Estimated by a model fitted to DFT

When P63/mmc PtSn(10-10) on Pnma GdScO3(100) is calculated with ML-predicted r2SCAN+rVV10 (remark: this method failed a lab check: work of separation), the work of separation is 1.18 J/m².
When KNdS2(10-14) with an Al(100) overlayer is calculated with ML-predicted r2SCAN+rVV10 (remark: this method failed a lab check: work of separation), the work of separation is 0.61 J/m².
We ran ML-predicted r2SCAN+rVV10 on CuAu3(100) with an YMg(100) overlayer and found that its work of separation is 3.64 J/m².
When Ti3InN(111) with an Er(0001) overlayer is calculated with ML-predicted r2SCAN+rVV10, the work of separation is 3.44 J/m².
We ran ML-predicted r2SCAN+rVV10 on BaF2(110) with a Zr5Te4(100) overlayer (remark: this method failed a lab check: work of separation) and found that its work of separation is 0.52 J/m².
When Im-3m Cr(111) on P-3m1 CaMg2Bi2(10-11) is calculated with ML-predicted r2SCAN+rVV10 (remark: this method failed a lab check: work of separation), the work of separation is 1.44 J/m².
When Cmcm ZrSi2(021) on P63/mmc Os(10-11) is calculated with ML-predicted r2SCAN+rVV10, the work of separation is 5.03 J/m².
When Bi2O2Te(103) with a Nb(100) overlayer is calculated with ML-predicted r2SCAN+rVV10 (remark: this method failed a lab check: work of separation), the work of separation is 2.83 J/m².
When HfSi(111) (FeB type) with a Li(110) overlayer is calculated with ML-predicted r2SCAN+rVV10 (remark: this method has passed no lab check, and failed one on pairs that react), the work of separation is 1.85 J/m².
When cubic HfO2(111) with a CuSe2(010) overlayer is calculated with ML-predicted r2SCAN+rVV10 (remark: this method failed a lab check: work of separation), the work of separation is 0.29 J/m².
When fcc Co(100) with a LiTl(100) overlayer is calculated with ML-predicted r2SCAN+rVV10, the work of separation is 2.4 J/m².
When AlGa3N4(010) [wurtzite (11-20)] with a ZrB12(100) overlayer is calculated with ML-predicted r2SCAN+rVV10 (remark: this method failed a lab check: work of separation), the work of separation is 3.29 J/m².
When Fd-3m YRh2(110) on Fm-3m Rb2PbCl6(110) is calculated with ML-predicted r2SCAN+rVV10 (remark: this method failed a lab check: work of separation), the work of separation is 2.5 J/m².
When Sr2Ta2O7(010) with an In(101) overlayer is calculated with ML-predicted r2SCAN+rVV10 (remark: this method failed a lab check: work of separation), the work of separation is 0.48 J/m².
When Rh(001) on WSi2(001) (molybdenum disilicide structure) is calculated with ML-predicted r2SCAN+rVV10 (remark: this method has passed no lab check, and failed one on pairs that react), the work of separation is 5.58 J/m².
When Pnma Ru2Si(010) on Fm-3m KBr(110) is calculated with ML-predicted r2SCAN+rVV10 (remark: this method failed a lab check: work of separation), the work of separation is 0.59 J/m².
We ran ML-predicted r2SCAN+rVV10 on PtTe2(0001) with a PdCu3(100) overlayer and found that its work of separation is 1.57 J/m².
We ran ML-predicted r2SCAN+rVV10 on P-31m Ta2N(10-10) on P2/c InNbO4(010) (remark: this method failed a lab check: work of separation) and found that its work of separation is 3.18 J/m².
When Zr2InN(0001) with a WN(0001) overlayer is calculated with ML-predicted r2SCAN+rVV10, the work of separation is 5.82 J/m².
When Pt(110) with a HfB2(0001) overlayer is calculated with ML-predicted r2SCAN+rVV10, the work of separation is 6.5 J/m².
When CaH2(001) with a Ti3AlC(100) overlayer is calculated with ML-predicted r2SCAN+rVV10 (remark: this method failed a lab check: work of separation), the work of separation is 1.31 J/m².
When Ta2O5(111) (B-type pentoxide type) with a Ni(111) overlayer is calculated with ML-predicted r2SCAN+rVV10 (remark: this method failed a lab check: a work of adhesion's change between two substrates), the work of separation is 1.22 J/m².
When Pnma NiGe(001) on P63mc CdS(10-10) is calculated with ML-predicted r2SCAN+rVV10 (remark: this method failed a lab check: work of separation), the work of separation is 0.86 J/m².
When K2PtS2(011) with a ZrTe5(010) overlayer is calculated with ML-predicted r2SCAN+rVV10 (remark: this method failed a lab check: work of separation), the work of separation is 0.28 J/m².
When LaCuO3(01-12) with an YB2(11-20) overlayer is calculated with ML-predicted r2SCAN+rVV10, the work of separation is 5.76 J/m².
When LuRh2(111) with a TiW(111) [bcc (111)] overlayer is calculated with ML-predicted r2SCAN+rVV10, the work of separation is 5.35 J/m².
We ran ML-predicted r2SCAN+rVV10 on Pnma Sr2Si(001) on P2/c YTaO4(001) and found that its work of separation is 0.98 J/m².
We ran ML-predicted r2SCAN+rVV10 on SiGe(110) with a HfSi(001) overlayer (remark: this method failed a lab check: work of separation) and found that its work of separation is 2.12 J/m².
We ran ML-predicted r2SCAN+rVV10 on Rh2O3(100) with a Sr3BiN(100) overlayer and found that its work of separation is 1.89 J/m².
When VSi2(11−21) (C40 type) with a CuAu(101) overlayer is calculated with ML-predicted r2SCAN+rVV10 (remark: this method has passed no lab check, and failed one on pairs that react), the work of separation is 2.57 J/m².
We ran ML-predicted r2SCAN+rVV10 on Sn-terminated Zr2SnC(0001) (211 MAX type) with a Pt(001) overlayer (remark: this method has passed no lab check, and failed one on pairs that react) and found that its work of separation is 4.18 J/m².
We ran ML-predicted r2SCAN+rVV10 on Fm-3m Pt(111) on R-3m Ba3V2O8(01-12) (remark: this method failed a lab check: work of separation) and found that its work of separation is 0.83 J/m².